Neither calculated nor measured, every value below is a machine-learned model's estimate of what the named method would find. Some random noise has been added.

With ML-estimated DFT-r2SCAN, the bulk-to-interface transfer energy (dopant energy at the best interface site minus that in the semiconductor) for one gold atom in an interstitial position where a-PrYO₃ meets Ge(100) (remark: an idealized interface; a learned potential made the glass) is about -2.2 eV.
The binding energy E$_b$ (neutral pair from neutral constituents, positive if bound) obtained with ML-estimated DFT-HSE06 for As on N's site next to H on N's site in wurtzite GaN (P63mc) is 0.77 eV.
For the Zn-Zr pair (Zn$_{i}$–Zr$_{Ge}$) in α-germanium, the ML-estimated DFT-HSE06 complex binding energy for neutral defects (energy released on pairing) is about 3.1 eV.
The binding energy of the complex (neutral pair from neutral constituents, positive = bound) that ML-estimated DFT-HSE06 assigns to a Ta$_{\mathrm{La}}$-V$_{\mathrm{O}}$ pair in rhombohedral perovskite lanthanum aluminate is about 0.38 eV.
The entry for Pd₂Si(101̄1) covered first with an amount of carbon equivalent to 0.57 ML and then with Pb(001) (remark: not checked against measurements) records the ML-estimated DFT-r2SCAN relaxed interfacial work of separation as 1.06 J/m².
Property: complex binding energy for neutral pair from neutral constituents (positive = bound); system: Nb_Ti-Cd_Sr in tetragonal SrTiO3 (I4/mcm); ML-estimated DFT-HSE06 value: about 0.7 eV.
The ML-estimated DFT-HSE06 result for the interstitial binding energy (relative to the existing neutral cluster and a distant neutral interstitial, positive if bound) of the Mg4V cluster in diamond-cubic Ge (Fd-3m) after capturing a single aluminum interstitial is about 3.5 eV.
At the ML-estimated r2SCAN+rVV10 level, the work of adhesion (energy per area to part the interface into relaxed surfaces, leaving the impurity where the energy is lower) for an overlayer of CuAu(101) on B-terminated NbB₂(0001) with a sheet density of 1.2e15 carbon atoms per cm² at the buried interface (remark: this method has passed no lab check, and failed one on pairs that react) is about 1.0 J/m².
[ML-estimated r2SCAN+rVV10] The work of separation (relaxed, with the impurity staying on whichever surface gives the lower energy) for a layer of Sb(0001) on a substrate of TaSi₂(101̄1) with 1.0e15 aluminum atoms per square centimetre sandwiched between them (remark: this method has passed no lab check, and failed one on pairs that react) is about 1.0 J/m².
The ML-estimated r2SCAN+rVV10 data give the relaxed adhesion energy (work per area to split the interface, minimized over which surface keeps the impurity) for the Sn(100)/ZrSiO₄(100) stack with 10.1 atoms of boron per square nanometre between the layers (remark: this method failed a lab check: a work of adhesion's change between two substrates) as about 0.84 J/m².
Question: For a vacancy decorated with two Te and one S on adjacent substitutional sites in diamond cubic Si (Fd-3m) (remark: all defects neutral), what is the overall binding energy in ML-estimated DFT-HSE06? Answer: 8.6 eV.
Note on one oxygen atom in an interstitial position at the interface of Si(111) with an overlayer of Re (remark: an idealized interface): interface segregation energy (lowest-energy interface site minus semiconductor bulk site) with ML-estimated DFT-r2SCAN is -0.31 eV.
For the relaxed separation work (lower of the values for leaving the impurity on the film or on the substrate) for the Rh(001)/tetragonal zirconia-type HfO₂(001) junction incorporating carbon at a coverage of 3/4 ML (remark: not checked against measurements), the ML-estimated DFT-r2SCAN value is 0.3 J/m².
The table lists the ML-estimated DFT-HSE06 defect-defect binding energy for the gallium-on-Mo substitution immediately neighbouring the H_Se substitutional defect in MoSe₂ monolayer (remark: all defects neutral) as about 1.48 eV.
For the interface between Sn(100) and Hf-terminated HfB₂(0001) containing a sheet density of 7.8e14 sulfur atoms per cm² (remark: this method has passed no lab check, and failed one on pairs that react), ML-estimated r2SCAN+rVV10 gives the interfacial work of separation (both surfaces relaxed, impurity retained by the one that binds it more strongly) as about 0.63 J/m².
The separation energy per unit area (after relaxation, impurity kept on the side that minimizes the energy) for La(111) on HfC(001) with an amount of oxygen equivalent to 1.29 ML where the two meet (remark: not checked against measurements), according to ML-estimated DFT-r2SCAN, is 1.6 J/m².
Evaluating the association energy (neutral defects, positive means attraction) for In on Si's site next to Pt on Si's site in zinc-blende SiGe (F-43m, an ordered alloy) with ML-estimated DFT-HSE06 gives 0.0 eV.
